| Crystal | Space group | System | Method | Result |
|---|---|---|---|---|
| Ru4Ti | Imma | - | ML-r²SCAN | plasma frequency 4.90 eV |
| Nb3Ga/GaN (000-1) | - | - | ML-r²SCAN | interface energy 0.49 J/m² |
| IrMgPm | P21/m | (10-3)-oriented surface | ML-r²SCAN | work function 3.36 eV |
| Sr3Si2 | P4/mbm | - | ML-r²SCAN | bulk modulus 34.9 GPa |